## a-Co41Fe51P8
ML-r²SCAN results
remark: a learned potential made the glass; the modulus is about 15% above a fully relaxed glass's
E-modulus: 155 GPa

## CaPd3O4 (space group Pm-3n), neutral V_Ca center, Ca-rich
ML-r²SCAN results
ΔEf: 7.04 eV

## C9H9Br2CuN2 (space group P2_1/c)
ML-r2SCAN+rVV10 results
effective mass (holes): 10.4 m_0

## non-crystalline Hf0.61Si0.29Al0.1O1.95
ML-r2SCAN+rVV10 results
remark: a learned potential made the glass
E-modulus: 118 GPa

## CoPdZn3 (space group P3m1)
ML-r²SCAN results
bulk modulus B0: 132 GPa

## Sr8NiIn2 (space group C2/m), (010) surface
ML-r²SCAN results
work function φ: 2.59 eV

## antimony in cobalt at 900 K
ML-r²SCAN results
grain boundary segregation free energy: -0.66 eV

## CuInS2 (space group Pnma), migration of the S interstitial, path: the easiest
ML-r2SCAN on a learned potential's paths results
activation energy for migration: 0.41 eV

## Ca4Ga5Fe2Sb6 (space group R3m)
ML-r²SCAN results
plasma frequency: 1.36 eV

## K2PtF6 (space group P-3m1), at 300 K
ML-r²SCAN results
κL (isotopically pure): 0.97 W/(m K)

## monoclinic LaNbO4 (010)/rhombohedral Sb2Te3 (0001) junction
ML-r2SCAN+rVV10 results
remark: this method failed a lab check
interfacial work of separation: 0.35 J/m²

## NaHgGa3F2Se2 (space group P3m1), temperature: 300
ML-r²SCAN results
r2SCAN-BTE orientationally averaged lattice thermal conductivity at 300 K in the isotopically pure limit: 2.26 W/(m K)

## Rb4Zn7Sn6Sb10 (space group R3c)
ML-HSEsol results
formation energy from the elements: -0.23 eV/atom

## non-crystalline Sc0.46Si0.4Y0.14O1.7
ML-r²SCAN results
remark: a learned potential made the glass
per-atom formation energy: -3.38 eV/atom

## ZnAlPS (space group Pca2_1), at 300 K
ML-r²SCAN results
κL (isotopically pure): 17.6 W/(m K)

## CrS (space group P2_1/c), temperature: 300
ML-r²SCAN results
r2SCAN-BTE orientationally averaged lattice thermal conductivity at 300 K in the isotopically pure limit: 5.9 W/(m K)